Machine-learning estimates, not calculations

InTaO4(−111) with a CuZn(110) overlayer by surrogate r2SCAN+rVV10 (remark: this method failed a lab check: a work of adhesion's change between two substrates) -> reversible work per unit area to separate the interface into two free surfaces 1.06 J m-2
hexagonal Co(0001)/Ta2Se(001) by surrogate r2SCAN+rVV10 -> work per unit area to separate the interface into two free surfaces 1.2 J m-2